Neural-network predictions for materials that may not exist.

ML-r2SCAN meta-GGA run on DyH24C24N5O10(100) surface in P-1, no. 2 finished: hydrogen adsorption energy calculated with the r²SCAN functional = 0.25 eV
an ML model of the study of adsorption in HSE06 (starting from r2SCAN's structures) run on Mo3Pd in Pm-3n, (100) surface finished: HSE06 adsorption energy of H = -0.90 eV
an ML model of the study of adsorption in HSE06+D4 (starting from r2SCAN's structures) run on Pu in Fm-3m, (110) surface finished: energy of adsorption of OH from the D4-corrected HSE06 hybrid functional = -1.89 eV
an ML model of the study of adsorption in HSE06+D4 (starting from r2SCAN's structures) run on SnIr3B2(30-31) surface in P6/mmm, no. 191 finished: energy of adsorption of hydrogen from D4-corrected HSE06 = -0.76 eV
ML-r2SCAN meta-GGA run on filled Re3B-type V3NP(130) surface finished: DFT-r2SCAN NH3 adsorption energy = -1.11 eV
an ML model of the study of adsorption in HSE06 (starting from r2SCAN's structures) run on LuTaN2(10-10) surface in P6_3/mmc, no. 194 finished: HSE06 adsorption energy of OH = -2.33 eV
ML-RPBE run on lead sesquioxide (Pb2O3) in R-3c, no. 167, (11-20) surface finished: DFT-RPBE adsorption energy E_ads of Cl = 0.37 eV
ML-BEEF-vdW, on RPBE's structures run on La2NiSn in P21/m, (10-1) surface finished: BEEF-vdW-computed energy of adsorption for CH3 = 0.30 eV
ML-r2SCAN meta-GGA run on NbIr7(100) surface in C2/m, no. 12 finished: DFT-r2SCAN NH3 adsorption energy = -1.41 eV
ML-r2SCAN meta-GGA run on Pd5SnTe(001) surface in P4/mmm, no. 123 finished: hydrogen adsorption energy calculated with the r²SCAN functional = -0.48 eV
ML-RPBE run on Y5Sb4Se(001) surface in I4/m, no. 87 finished: CO adsorption energy (RPBE) = -0.52 eV
an ML model of the study of adsorption in HSE06 (starting from r2SCAN's structures) run on Mo15Te19 in R-3c, (10-14) surface finished: HSE06 adsorption energy of S = 0.00 eV